Note: every value here is a machine-learned estimate of the named method's result; none was calculated or measured. Some random noise has been added.

Using ML-HSE06, we find that the association energy for neutral pair from neutral constituents (positive means attraction) for Cl on O's site next to interstitial B in wurtzite ZnO (P63mc) is -1.11 eV.
We consider a Ni–Si defect pair (Niᵢ–Si(P)) in gallium monophosphide (GaP), for which the ML-HSE06 binding energy (positive if they attract) (between neutral defects) is about 1.93 eV.
For a single Nb interstitial placed at the Cr₃Si-on-SiGe(110) interface (remark: an idealized interface), the ML-r²SCAN segregation energy (negative when the best interface site is more stable than a site inside the semiconductor) is -3.1 eV.
Going by ML-HSE06, the association energy (neutral pair from neutral constituents, isolated defects minus complex) for a defect pair of a zirconium vacancy defect and a tin atom occupying a zirconium lattice site in zircon-type ZrSiO4 should be -0.3 eV.
Modelling the Au_i–Sc_i center in InP with ML-HSE06, one finds that the binding energy (positive if they attract) (between neutral defects) is about 1.1 eV.
The relaxed work of separation (impurity left on the energetically preferred surface) for an overlayer of Pt(111) on LiNbO₃(11-20) with Ti at a coverage of 0.92 ML at the buried interface (remark: this method failed a lab check: a work of adhesion's change between two substrates), according to ML-r²SCAN+rVV10, is about 3.3 J m⁻².
If you need the E_b (isolated defects minus complex) for neutral pair from neutral constituents for a ruthenium–scandium defect pair (Ru_Ge–Sc_Ge) in zinc-blende SiGe (modeled as an ordered alloy), ML-HSE06 gives 0.5 eV.
In ML-r²SCAN, the interfacial dopant segregation energy associated with one Zr atom in an interstitial position at the interface of Si(001) with an overlayer of Zr₃In (relaxed from COD 1539279) (remark: an idealized interface) is -3.1 eV.
What does ML-HSE06 give for the E_bind (positive = bound) for neutral defects of a defect pair of interstitial Ta and Re incorporated on the Ga sublattice in zinc-blende gallium antimonide? about 2.0 eV.
In the case of the Au_Ge–Au_Ge complex in zinc blende Si₀.₅Ge₀.₅ (long-range-ordered alloy), the pairing energy (neutral defects, positive = bound) from ML-HSE06 is 0.6 eV.
The interface segregation energy (referenced to the dopant inside the semiconductor, negative if the best interface site attracts it) for an interstitial W atom sitting between the CoSi film and the Si(110) surface (remark: an idealized interface), according to ML-r²SCAN, is -3.4 eV.
The table lists the ML-HSE06 neutral-interstitial binding energy for Fe at an interstitial site attached to the vacancy-centred Te2V cluster in α-germanium as 2.79 eV.
Property: interfacial work of separation (both surfaces relaxed, impurity retained by the one that binds it more strongly); system: OsO₂(110) coated with Au(111), with an amount of Ti equivalent to 1/3 ML at the boundary (remark: not checked against measurements); ML-r²SCAN value: 1.6 J m⁻².
We report the ML-r²SCAN work of separation (relaxed, with the impurity staying on whichever surface gives the lower energy) for the Al(001)/C54-structured TiSi₂(111) interface after the addition of an amount of P equivalent to 0.88 ML (remark: not checked against measurements) as 0.9 J m⁻².
Q: What is the ML-HSE06 complex binding energy for neutral defects (positive means attraction) for selenium at a substitutional site paired with an interstitial sodium atom in diamond cubic Si? A: 0.5 eV.
[ML-r²SCAN] The relaxed interfacial work of separation for Sr(001) deposited over B at 4.8 atoms per nm² on Zr-terminated ZrB₂(0001) (remark: not checked against measurements) is about 2.1 J m⁻².
The value we adopt for the ML-r²SCAN work of adhesion (energy per area to part the interface into relaxed surfaces, leaving the impurity where the energy is lower) of Cu(001)/Sr-terminated SrMoO₃(001) with 10.2 atoms of N per square nanometre between film and substrate (remark: not checked against measurements) is 0.0 J m⁻².
